Predictions of a model fitted to DFT for known or invented materials (not first-principles results):

[ML-HSE06 + spin-orbit coupling] interface of Hg0.1875Zn0.8125S0.8125Te0.1875 with In0.5625Ga0.4375As0.9375P0.0625, pseudomorphic on InAs(001) (remark: this method failed a lab check): valence band offset of Hg0.1875Zn0.8125S0.8125Te0.1875 with respect to In0.5625Ga0.4375As0.9375P0.0625 = -0.44 eV
[ML-HSE06 + spin-orbit coupling] interface of Si0.90625Ge0.0625Sn0.03125 with AlAs, pseudomorphic on InP(001) (remark: this method failed a lab check): valence band offset of Si0.90625Ge0.0625Sn0.03125 with respect to AlAs = 0.53 eV
[ML-HSE06 + spin-orbit coupling] Si0.84375Ge0.15625/Ge on GaAs0.375P0.625(110) (remark: this method failed a lab check): valence band offset of Si0.84375Ge0.15625 with respect to Ge = -0.80 eV
[ML-HSE06 + spin-orbit coupling] interface of In0.25Al0.125Ga0.625P with InxAl1−xAs (x = 0.125), pseudomorphic on GaSb(001) (remark: this method failed a lab check): valence band offset of In0.25Al0.125Ga0.625P with respect to In0.125Al0.875As = 0.16 eV